Properties predicted by machine learning for possibly hypothetical materials (not first-principles results)

Sc₈Na₄K₄Se₁₁S₅(0001) surface (P-3m1), from the bulk band edges by ML-r2SCAN+rVV10 => IP 1.8 eV